Q: What does ML-DFT (r2SCAN) give for LaY2GaO6 (space group Pna21)?
A: The static relative permittivity is 17.3.

Task: estimate the ML-r²SCAN+U, with HSE06's ε∞ result for Mg3ZnV8O16 (space group C2).
Answer: static relative permittivity 11.0